Estimated by a model fitted to DFT

* Fm-3m Cs2TeBr6(111) on Cmcm La3TaO7(110): estimated r²SCAN+rVV10 work of separation 0.44 J/m²
* hexagonal CaIn2P2 (0001)/trigonal Pd3P2S8 (0001): estimated r²SCAN+rVV10 work of separation 0.56 J/m²
* C15 HfMo2 (110)/monoclinic Cu2SnS3 (010): estimated r²SCAN+rVV10 (remark: this method failed a lab check: work of separation) work of separation 3.64 J/m²
* body-centered tetragonal In (110)/tetragonal AcOCl (001): estimated r²SCAN+rVV10 (remark: this method failed a lab check: work of separation) work of separation 0.25 J/m²
* tetragonal Zr2Si (101)/cubic LaNi2 (100): estimated r²SCAN+rVV10 work of separation 3.08 J/m²
* hexagonal WC (11-20)/hexagonal SrAg5 (0001): estimated r²SCAN+rVV10 work of separation 2.89 J/m²
* body-centered tetragonal In (001)/tetragonal Ba2SnO4 (001): estimated r²SCAN+rVV10 (remark: this method failed a lab check: work of separation) work of separation 0.63 J/m²
* P4132 Nb3Al2C(100) on I41md NbP(001): estimated r²SCAN+rVV10 work of separation 4.12 J/m²
* orthorhombic YSi (010)/fcc Ag (110): estimated r²SCAN+rVV10 work of separation 2.3 J/m²
* cubic CoAl (110)/cubic SrZrO3 (100): estimated r²SCAN+rVV10 (remark: this method failed a lab check: work of separation) work of separation 1.7 J/m²
* cubic YSe (100)/cubic CdS (110): estimated r²SCAN+rVV10 (remark: this method failed a lab check: work of separation) work of separation 0.9 J/m²
* tetragonal Ti5Te4 (110)/bcc V (100): estimated r²SCAN+rVV10 work of separation 2.26 J/m²
* cubic Ir (110)/tetragonal ZnF2 (110): estimated r²SCAN+rVV10 (remark: this method failed a lab check: work of separation) work of separation 0.91 J/m²
* cubic SrZrO3 (100)/cubic BaZrO3 (100): estimated r²SCAN+rVV10 work of separation 2.77 J/m²
* Ibam Ba2ZnSb2(010) on P42/nmc ZrO2(001): estimated r²SCAN+rVV10 work of separation 0.75 J/m²
* Cmcm TiSi2(010) on P4/nmm ThOSe(001): estimated r²SCAN+rVV10 (remark: this method failed a lab check: work of separation) work of separation 1.02 J/m²
* Cmmm Nb5B6(010) on Pm-3m MgPd(100): estimated r²SCAN+rVV10 work of separation 4.85 J/m²
* antiperovskite Ti3InN (110)/orthorhombic SrHfO3 (001): estimated r²SCAN+rVV10 (remark: this method failed a lab check: work of separation) work of separation 2.56 J/m²
* hexagonal Re (10-10)/fcc Pt (100): estimated r²SCAN+rVV10 work of separation 5.7 J/m²
* Ca (111) on B-terminated CuAl2-structured Ta2B (001): estimated r²SCAN+rVV10 (remark: this method has passed no lab check, and failed one on pairs that react) work of separation 2.46 J/m²
* rhombohedral NaLuS2 (0001)/tetragonal Sr2TiO4 (001): estimated r²SCAN+rVV10 work of separation 0.66 J/m²
* cubic ScSb (100)/cubic ZrRu (100): estimated r²SCAN+rVV10 work of separation 2.89 J/m²
* cubic Si (110)/orthorhombic Ca3SiO (001): estimated r²SCAN+rVV10 work of separation 1.96 J/m²
* bcc Mo (100)/orthorhombic Nb2B3 (111): estimated r²SCAN+rVV10 work of separation 4.63 J/m²
* cubic TiRu (100)/monoclinic Cu2GeSe3 (010): estimated r²SCAN+rVV10 (remark: this method failed a lab check: work of separation) work of separation 3.19 J/m²
* orthorhombic CsO (011)/tetragonal ZnGeP2 (101): estimated r²SCAN+rVV10 work of separation 0.53 J/m²
* Cmcm HfSi2(010) on I4/mmm HfH2(112): estimated r²SCAN+rVV10 work of separation 2.65 J/m²
* cubic Fe (100)/cubic BaSnO3 (100): estimated r²SCAN+rVV10 (remark: this method failed a lab check: work of separation) work of separation 2.89 J/m²
* tetragonal Pb2ZrTiO6 (100) [perovskite (110)]/cubic GaAs (100): estimated r²SCAN+rVV10 work of separation 1.51 J/m²
* fcc Cu (111)/hexagonal Ru2B3 (10-10): estimated r²SCAN+rVV10 work of separation 3.64 J/m²
* hexagonal Zn (0001)/γ′-Cu3Al (100): estimated r²SCAN+rVV10 work of separation 2.31 J/m²
* orthorhombic Ag2O3 (010)/cubic C (110): estimated r²SCAN+rVV10 work of separation 4.12 J/m²